According to ML-r2SCAN+rVV10, hexagonal Sr2PdCu (#194) has a shear modulus of 11.8 GPa.
According to ML-r2SCAN with HSE06 band edges, the C_N defect in cubic boron nitride (#216) (in the growth that favours it most) (remark: further charges may be stable) has a formation energy with Fermi level in mid gap of 0.67 eV.
At the ML-HSE06 level, monoclinic ScAlAs2 (#15) (remark: without LO-TO splitting) shows a highest zone-center phonon frequency of 352 cm-1.
At the ML-r2SCAN+rVV10 with HSE06 band edges level, Ga(010) on Nb2O5(100) (B-type pentoxide structure) shows an electron barrier of 0.27 eV.